Surrogate-model predictions

{"compound": "monoclinic HfO2", "system": "nearest-neighbor pair of interstitial fluorine and sodium in place of one hafnium atom", "method": "ML-estimated HSE06", "binding energy (positive if they attract) (between neutral defects) [eV]": 0.84}
{"compound": "β-Ga2O3", "system": "Y_Ga substitution paired with a Li atom at an interstitial site", "method": "surrogate HSE06", "energy released by the reaction Y_Ga(0) + Li_i(+1) → Y_Ga–Li_i(+1) [eV]": 0.07}
{"compound": "SiGe, ordered as zinc blende (the real alloy is random)", "system": "As atom occupying a Si site next to N in place of one Ge atom", "method": "surrogate HSE06", "stabilization energy of the pair in As_Si(+1) + N_Ge(-1) → As_Si–N_Ge(0) [eV]": 1.26}
{"compound": "4H-SiC", "space_group": "P63mc", "system": "C_Si-Re_Si pair", "method": "ML-estimated HSE06", "remark": "shallow levels aren't counted", "ε(0/-1) above the valence band maximum [eV]": 2.68}
{"compound": "quartz-type GeO2", "system": "complex of a P_O substitution and Ti in place of one Ge atom", "method": "surrogate HSE06", "remark": "shallow levels aren't counted", "transition level above valence band (+5/+4) [eV]": 0.36}
{"compound": "monoclinic ZrO2", "space_group": "P21/c", "system": "first-neighbour pair formed by one B atom in place of a host Zr atom and one C atom in an interstitial position", "method": "estimated HSE06", "remark": "shallow levels aren't counted", "ε(-1/-3) referenced to the valence band edge [eV]": 4.09}
{"compound": "rhombohedral LaAlO3", "space_group": "R-3c", "system": "nearest-neighbour configuration of interstitial Cu and Ca on the Al sublattice", "method": "surrogate HSE06", "remark": "shallow levels aren't counted", "transition level above valence band (0/-2) [eV]": 5.02}
{"compound": "ceria (CeO2)", "space_group": "Fm-3m", "system": "Ba atom occupying a Ce site paired with Cl substituting for O", "method": "ML-HSE06", "remark": "shallow levels aren't counted", "transition level below conduction band (+3/+1) [eV]": 2.92}
{"compound": "quartz (silicon dioxide)", "space_group": "P3221, no. 154", "system": "pair made of Y replacing Si and the vanadium interstitial", "method": "ML-predicted hybrid DFT (HSE06)", "remark": "shallow levels aren't counted", "(+/0) donor level above the valence band [eV]": 4.46}
{"compound": "La2O3", "system": "Ta on interstitial sites [+5], hexagonal", "method": "ML-r2SCAN", "migration barrier [eV]": 1.97}
{"compound": "α-Al2O3", "system": "Fe_Al-Fe_i pair", "method": "ML-predicted HSE06", "binding energy (Fermi level at mid-gap) [eV]": 1.13}
{"compound": "ZnO", "space_group": "P63mc", "system": "+1 state of interstitial Cr, wurtzite", "method": "ML-estimated r2SCAN", "migration barrier [eV]": 0.82}
{"compound": "CuAu-I ordered InGaAs2", "space_group": "P-4m2", "system": "single Si atom replacing Ga adjacent to interstitial O, an ordered alloy", "method": "ML-HSE06", "fixed-charge binding energy for Si_Ga(+1) + O_i(0) → Si_Ga–O_i(+1) [eV]": 0.35}
{"compound": "AlN", "system": "Ar_i carrying total charge 0, wurtzite", "method": "ML-predicted HSE06", "migration barrier [eV]": 0.82}
{"compound": "2H-MoS2", "system": "nearest-neighbour configuration of the Li_i defect and a single Na atom replacing Mo", "method": "estimated HSE06", "remark": "shallow levels aren't counted", "charge transition level (-1/-2) below the conduction band minimum [eV]": 0.9}
{"compound": "InGaZnO4", "space_group": "P2/m", "system": "zinc vacancy next to a beryllium interstitial, an ordered alloy", "method": "ML-HSE06", "remark": "shallow levels aren't counted", "+1/0 charge-state transition energy above the VBM [eV]": 0.44}
{"compound": "diamond", "system": "B on C's site next to interstitial Be", "method": "ML-predicted HSE06", "remark": "shallow levels aren't counted", "E_C − ε(+1/0) [eV]": 5.1}
{"compound": "BN", "space_group": "F-43m", "system": "C in place of one B atom next to In replacing a B atom", "method": "ML-HSE06", "defect-pair binding energy for C_B(+1) + In_B(0) → C_B–In_B(+1) [eV]": 0.29}
{"compound": "Sc2O3", "space_group": "Ia-3", "system": "interstitial Pd atom carrying total charge 0, bixbyite", "method": "estimated r2SCAN", "migration barrier [eV]": 0.97}
{"compound": "zircon, ZrSiO4", "system": "Nb at a site normally held by Si and the H interstitial side by side", "method": "estimated HSE06", "remark": "shallow levels aren't counted", "thermodynamic charge transition level (+2/0) from the valence band [eV]": 3.79}
{"compound": "germanium", "system": "aluminum on the germanium site next to oxygen at a germanium site", "method": "ML-HSE06", "remark": "shallow levels aren't counted", "+1/0 level relative to the VBM [eV]": 0.34}
{"compound": "diamond cubic Si", "system": "substitutional P on the Si sublattice paired with interstitial Cr", "method": "ML-predicted HSE06", "binding energy of the +2 complex [eV]": -0.44}
{"compound": "bixbyite In2O3", "system": "V_In defect adjacent to a single Be atom replacing In", "method": "ML-predicted HSE06", "remark": "shallow levels aren't counted", "charge transition level (+2/+1) below the conduction band minimum [eV]": 2.02}
{"compound": "wurtzite GaN", "space_group": "P63mc", "system": "one F atom in an interstitial position in the first coordination shell of the Na-on-Ga substitution", "method": "ML-predicted HSE06", "remark": "shallow levels aren't counted", "thermodynamic -2/-3 level above the valence band [eV]": 2.14}